Estimated by a model fitted to DFT

| formula | space group | case | theory | remark | result |
|---|---|---|---|---|---|
| rhombohedral LaAlO3 | R-3c | C_{Al}–Na_{Al} center | ML-estimated HSE | shallow levels aren't counted | trap level E_t − E_v (0/-) 1.1 eV |
| alpha-quartz SiO2 | P3221 | S on O's site next to Si on O's site | surrogate HSE | - | binding energy of the complex for S_{O}^+ + Si_{O}^3+ → (S_{O}–Si_{O})^4+ (positive means attraction) 0.54 eV |
| ZnTe | F-43m | Co migration by the interstitial mechanism, zinc-blende, charge +2 | surrogate r²SCAN | - | migration barrier 0.55 eV |
| Ge | - | Ga_{Ge}–Cu_{i} center | ML-predicted HSE | - | binding energy of the complex for neutral pair from neutral constituents (positive means attraction) 1.16 eV |